Neural-network predictions for possibly hypothetical materials

Compound; Symmetry; Case; Functional; Ionization energy [eV]
monoclinic Cd(OH)₂(101̄) surface; Cm; from the bulk band edges; ML-HSE; 6.78